{"compound": "amorphous Zn87In13 oxide", "method": "ML-r2SCAN+rVV10", "remark": "a learned potential made the glass", "energy of formation [eV per atom]": -1.56}
{"compound": "V2CrCsO7", "space_group": "No. 14", "system": "(110) facet, from the bulk band edges", "method": "ML-HSE06", "ionization energy [eV]": 7.08}